A fitted model's guesses for materials that may not exist (not calculations):

When the neutral O vacancy in hexagonal SnTa3O6 [P63, #173] (O-rich) is calculated with ML-r2SCAN meta-GGA, the energy of formation is 5.40 eV.
When the neutral S vacancy in monoclinic C13H21NO4S [C2, #5] (S-rich) is calculated with ML-r2SCAN meta-GGA, the energy of formation is 3.57 eV.
When the neutral Cs vacancy in triclinic Cs3Al3OSe4S [P-1, #2] (Cs-rich) is calculated with ML-r2SCAN meta-GGA, the energy of formation is 4.12 eV.
We ran ML-r2SCAN meta-GGA on the neutral Co vacancy in cubic MgCo [Pm-3m, #221] (Co-rich) and found that its energy of formation is 0.20 eV.
When the neutral Sn vacancy in tetragonal Zr5Sn4 [P41212, #92] (Sn-rich) is calculated with ML-r2SCAN meta-GGA, the energy of formation is 3.08 eV.
We ran ML-r2SCAN meta-GGA on a neutral Ni vacancy in HfNi6Sn4 [P-6m2] (Ni-rich) and found that its energy of formation is 0.28 eV.
When the neutral S vacancy in orthorhombic La2SeS2 [Immm, #71] (S-rich) is calculated with ML-r2SCAN meta-GGA, the energy of formation is 4.77 eV.
We ran ML-r2SCAN meta-GGA on the neutral O vacancy in orthorhombic BaPbZr2O6 [Pnma, #62] (O-rich) and found that its energy of formation is 5.80 eV.
When the neutral In vacancy in orthorhombic La2Pt4In3 [Cmce, #64] (In-rich) is calculated with ML-r2SCAN meta-GGA, the energy of formation is 1.50 eV.
When the neutral Ni vacancy in hexagonal LaNiIn [P-62m, #189] (Ni-rich) is calculated with ML-r2SCAN meta-GGA, the energy of formation is 0.54 eV.
We ran ML-r2SCAN meta-GGA on the neutral Ba vacancy in cubic Ba4Se3O [P-43m, #215] (Ba-rich) and found that its energy of formation is 6.35 eV.
We ran ML-r²SCAN+rVV10 on the neutral O vacancy in trigonal Tl2ReO5 [P3, #143] (O-rich) and found that its energy of formation is 2.97 eV.
When the neutral O vacancy in tetragonal Ba4Zr3SnO12 [I4mm, #107] (O-rich) is calculated with ML-r2SCAN meta-GGA, the energy of formation is 5.01 eV.
We ran ML-r2SCAN meta-GGA on the neutral O vacancy in orthorhombic Hf2O3S [Pcca, #54] (O-rich) and found that its energy of formation is 6.28 eV.
We ran ML-r2SCAN meta-GGA on the neutral Se vacancy in monoclinic NaCoTiSe3 [P21/m, #11] (Se-rich) and found that its energy of formation is 2.63 eV.
We ran ML-r²SCAN+U on a neutral O vacancy in FeAlBO4 [Pnma] (O-rich) and found that its energy of formation is 6.47 eV.